# A fitted model's guesses for materials that may not exist (not simulated directly)

triclinic Mg7ZnSn16S5O35(001) surface (space group P-1), from the bulk band edges by ML-DFT (r2SCAN) -> ionization energy 6.32 eV
LiGe4CuO8 (space group Cmmm), (110) surface, from the bulk band edges by ML-DFT (r2SCAN) -> ionization energy 5.01 eV